However they are worded, all statements below give machine-learned estimates of the named method's results, not calculations or measurements. Some random noise has been added.

Method: ML-estimated r2SCAN; property: segregation energy (negative when the best interface site is more stable than a site inside the semiconductor); structure: the amorphous Nb0.9Ti0.1O2.45/SiGe(001) heterointerface hosting a single P atom replacing Si (remark: an idealized interface; a learned potential made the glass); value: -0.9 eV.
Result for amorphous La2O3 on Si(001) with one Cu atom in an interstitial position at the interface (remark: an idealized interface; a learned potential made the glass), ML-estimated r2SCAN level, solute segregation energy (energy with the dopant at its preferred interface site less that with it in the semiconductor): -0.3 eV.
[ML-estimated HSE06] The pair binding strength (energy by which the neutral pair lies below its separate neutral constituents) for the 1NN complex of O occupying one Sb site with a single Cd atom replacing Ga in GaSb (F-43m) is about 1.84 eV.
Based on ML-estimated r2SCAN, the relaxed separation work (lower of the values for leaving the impurity on the film or on the substrate) for the Ag(111)/rutile-type RuO2(101) junction incorporating B at 7.2 atoms per nm² (remark: not checked against measurements) is estimated at 0.2 J/m².
Estimated defect-defect binding energy for Nb at an interstitial site adjacent to substitutional Y on the Hf site in hafnon, HfSiO4 (remark: all defects neutral) (ML-estimated HSE06): 6.2 eV.
The ML-estimated HSE06 data give the pairwise binding energy for La on the B sublattice as a nearest neighbour of the Cd_B substitutional defect in BN (F-43m) (remark: all defects neutral) as about 0.14 eV.
Density functional theory with ML-estimated HSE06 puts the binding energy (drop in energy from two distant neutral defects to one neutral pair) for N occupying one O site with an empty O lattice site as its nearest neighbour in polar orthorhombic HfO2 at about 3.6 eV.
With exchange and correlation described by ML-estimated HSE06, the neutral binding energy (referenced to the two isolated neutral defects, positive if pairing is favoured) for the 1NN complex of the Na_i defect with a single Sc atom replacing Si in Si is about 2.0 eV.
At the ML-estimated HSE06 level, the defect binding energy (pair and separate parts all uncharged, positive means bound) for substitutional Mn on the Hf site next to a single Li interstitial in polar orthorhombic HfO2 is 5.7 eV.
For a system consisting of a vacancy decorated with one Be on adjacent substitutional sites in germanium with Ta at an interstitial site attached, the ML-estimated HSE06 attachment energy (one extra neutral interstitial joining a neutral cluster, positive if bound) is 3.3 eV.
[ML-estimated r2SCAN] The segregation energy (energy change on moving the dopant from inside the semiconductor to its most stable interface site) for the amorphous La2O3/Ge(001) heterointerface hosting a single N atom replacing Ge (remark: an idealized interface; a learned potential made the glass) is about -1.6 eV.
